Estimates for ideal, clean interfaces

| Compound | Theory | Remark | Work of separation [J/m²] |
|---|---|---|---|
| hexagonal LiPd (10-11) on C15 NdPt<sub>2</sub> (110) | ML-predicted r2SCAN+rVV10 | - | 2.55 |
| P21/c Ag2SiS3(001) on P-4m2 InGaSb2(001) [zincblende (100)] | ML-predicted r2SCAN+rVV10 | - | 1.1 |
| hexagonal copper scandium oxide (11-20) on tetragonal copper gallium sulfide (101) | ML-predicted r2SCAN+rVV10 | - | 1.12 |
| tetragonal TiGa<sub>3</sub> (101) on orthorhombic beryllium silicon nitride (010) | ML-predicted r2SCAN+rVV10 | this method failed a lab check: work of separation | 1.83 |
| I41md TaAs(103) on Pm-3m MgAu(110) | ML-predicted r2SCAN+rVV10 | - | 1.45 |
| P42/n Nb3Si(100) on R-3 Mo3Te4(10-11) | ML-predicted r2SCAN+rVV10 | - | 2.09 |
| orthorhombic Pd<sub>7</sub>Se<sub>4</sub> (110) on orthorhombic iridium monosilicide (101) | ML-predicted r2SCAN+rVV10 | - | 2.56 |
| P42/mnm V8N(100) on Fm-3m Pt(110) | ML-predicted r2SCAN+rVV10 | - | 5.87 |
| pyrite-type copper disulfide (100) on cubic ScPt<sub>3</sub> (100) | ML-predicted r2SCAN+rVV10 | - | 2.44 |
| Fd-3m Ti2C(100) on Fm-3m Au(111) | ML-predicted r2SCAN+rVV10 | - | 2.71 |
| rhombohedral nickel chloride (0001) on 4H silicon carbide (0001)B | ML-predicted r2SCAN+rVV10 | - | 0.49 |
| P4/mmm TiAl(001) on Pnma Pt3Ge2(100) | ML-predicted r2SCAN+rVV10 | - | 4.51 |
| tetragonal Nb<sub>4</sub>O<sub>5</sub> (100) on tetragonal MnIr (101) | ML-predicted r2SCAN+rVV10 | - | 3.19 |
| fcc lead (111) on δ-Ni<sub>2</sub>Si (101) | ML-predicted r2SCAN+rVV10 | - | 2.09 |
| monoclinic AlGa<sub>3</sub>N<sub>4</sub> (010) [wurtzite (11-20)] on orthorhombic tantalum(V) nitride (110) | ML-predicted r2SCAN+rVV10 | - | 1.8 |
| cubic HoTl (111) on hexagonal tantalum diboride (10-11) | ML-predicted r2SCAN+rVV10 | - | 2.38 |